Properties predicted by machine learning for materials that may not exist (not calculations)

With ML-r2SCAN+rVV10, we obtain for Al3Sc(111) on Hf-ended HfB2(0001) (aluminium diboride structure) (remark: this method failed a lab check) a reversible work per unit area to separate the interface into two free surfaces of 3.65 J m⁻².
Calculations on Li incorporated on the Mg sublattice in tetragonal MgSrSbF [#129] with ML-r2SCAN with HSE06 band edges (remark: further charges may be stable) yield a transition level ε(-/0) measured from the VBM of 0.03 eV.
Calculations on NiCo3S4 [P1] with ML-r2SCAN+rVV10 yield an intraband plasma frequency of 1.07 eV.
Calculations on an In0.375Ga0.625P0.3125Sb0.6875/In0.5625Al0.4375As0.9375P0.0625 heterostructure on InAs(110) with ML-HSE06+SOC (remark: this method failed a lab check) yield a valence-band offset (first layer minus the second layer) of 0.57 eV.
Calculations on rhombohedral GaCdSbTe [#160] with ML-r2SCAN yield an ε∞ (r2SCAN) of 12.1.
Calculations on orthorhombic calcium zinc oxide (CaZn2O3) [#62] with ML-r2SCAN yield a hole effective mass of 2.40 m0.
With ML-r2SCAN, we obtain for the (Si_Ca + Ca_Si) defect complex in monoclinic Mg2HfCa2SiO8 [#4] (charge: 0) a formation energy of a close antisite pair of 4.83 eV.
With ML-r2SCAN+rVV10 with HSE06 band edges, we obtain for Pm-3m SmRh(100) on I-43d Sc4C3(100) (remark: this method failed a lab check; 4f levels left out) a φBn of 0.78 eV.
Calculations on the (113) surface plane of tetragonal MgSr2GeN [#123] with ML-PBEsol yield a work function φ of 2.63 eV.
With ML-r2SCAN, we obtain for orthorhombic sodium platinum lutetium oxide (NaPtLuO4) [#74] an ε∞ (r2SCAN) of 4.52.
With ML-r2SCAN, we obtain for tetragonal Nb-Au compound NbAu3 [#139] an E_form of -0.05 eV/atom.
With ML-r2SCAN+rVV10 with HSE06 band edges, we obtain for the tetragonal Mn2Au(110)/monoclinic LaNbO4(010) interface (remark: this method failed a lab check) a φBn of 0.88 eV.